Estimates, from a fitted model

For each compound: ML-estimated band gap [electron volts]; ML-estimated electronic permittivity; ML-estimated Debye temperature [K]
Si0.2TePb0.8 = 0.52 24.0 160
Na0.9K0.1OsO3 = 0.06 12.4 450
CsSi2AsS6 = 2.92 4.58 210
Al0.608La0.032In0.13Ga0.23N (P63mc, #186) = 4.02 4.70 670
BaCuSnTe3 = 0.84 10.2 170
Ti2Ge3O5F4 = 2.95 4.14 310
Fe2Ag2Bi2S3Cl8 = 1.66 5.4 180
CaNb2V2O11 = 2.23 4.41 440
ScBi3TeO9 = 2.78 5.4 320
Na2ZnSn3S8 = 2.41 5.1 230
Cs2RbAl2RhF12 = 3.76 2.07 300
Cs3Sb1.9Bi0.1Cl9 = 2.89 3.63 150
FeAgO1.92S0.08 = 1.81 6.2 320
Na2Sc2GeSe6 = 1.84 5.8 210
R-3 Cr0.4Sb0.6F3 = 3.22 2.62 260
AlB2Sb3 = 1.18 11.3 380